Machine-learning estimates, not calculations

* beta-silicon nitride, (Sc_{Si}–Hf_{Si}) defect complex: surrogate HSE06 hybrid DFT complex binding energy for (Hf_{Si}-Sc_{Si})′ formed from Hf_{Si}^{×} + Sc_{Si}′ (energy cost of separating the pair) -0.02 eV
* wurtzite gallium nitride [P63mc], (N_{i}–Lu_{Ga}) defect complex: surrogate HSE06 hybrid DFT (remark: shallow levels aren't counted) (0/+) defect level above the top of the valence band 1.67 eV
* 4H-silicon carbide, (Na_{i}–F_{i}) defect complex: estimated HSE06 hybrid DFT (remark: shallow levels aren't counted) (0/2+) defect level above the top of the valence band 0.57 eV
* hexagonal La2O3 [P-3m1], B on La's site next to N on O's site: ML-estimated HSE06 hybrid DFT (remark: shallow levels aren't counted) (3+/4+) defect level above the top of the valence band 1.85 eV
* quartz (silica) [P3221], (Na_{i}–P_{O}) defect complex: ML-HSE06 hybrid DFT complex binding energy for (P_{O}-Na_{i})^{•••} formed from P_{O}^{••} + Na_{i}^{•} (energy cost of separating the pair) -0.99 eV
* zinc-blende SiGe [F-43m], vanadium at an interstitial site next to calcium at the germanium position, ordered arrangement of the alloy atoms: ML-predicted HSE06 hybrid DFT complex binding energy for Fermi level at the valence band maximum (energy cost of separating the pair) 1.17 eV
* h-boron nitride [P63/mmc], (C_{B}–As_{N}) defect complex: surrogate HSE06 hybrid DFT (remark: shallow levels aren't counted) (0/+) defect level above the top of the valence band 3.23 eV
* zinc telluride [F-43m], (Si_{Te}–Sc_{Zn}) defect complex: ML-predicted HSE06 hybrid DFT (remark: shallow levels aren't counted) (-/+) defect level above the top of the valence band 0.34 eV
* CuAu-I ordered InGaAs2 [P-4m2], (Cu_{i}–S_{As}) defect complex, ordered arrangement of the alloy atoms: surrogate HSE06 hybrid DFT complex binding energy for neutral pair from neutral constituents (energy cost of separating the pair) -0.17 eV
* titanium dioxide [P42/mnm], V_{Ti}-mediated Fe_{Ti} diffusion, rutile, q = -5: ML-predicted r2SCAN meta-GGA migration barrier 1.61 eV
* ZrO2 [P21/c], S migration by the interstitial mechanism, monoclinic, charge 0: surrogate HSE06 hybrid DFT migration barrier 1.81 eV
* lithium tantalate [R3c], migration of the copper interstitial, rhombohedral, q = 0: ML-predicted r2SCAN meta-GGA migration barrier 0.81 eV
* LaAlO3 [R-3c], W migration by the interstitial mechanism, rhombohedral, charge +3: estimated HSE06 hybrid DFT migration barrier 2.16 eV
* rutile tin dioxide, (P_{Sn}–N_{O}) defect complex: surrogate HSE06 hybrid DFT (remark: shallow levels aren't counted) (4+/6+) defect level above the top of the valence band 0.49 eV
* magnesium oxide [Fm-3m], (P_{O}–K_{Mg}) defect complex: ML-HSE06 hybrid DFT complex binding energy for neutral pair from neutral constituents (energy cost of separating the pair) 2.67 eV
* wurtzite aluminum nitride, (Ca_{Al}–Ag_{Al}) defect complex: estimated HSE06 hybrid DFT complex binding energy for Fermi level at the conduction band minimum (energy cost of separating the pair) -0.88 eV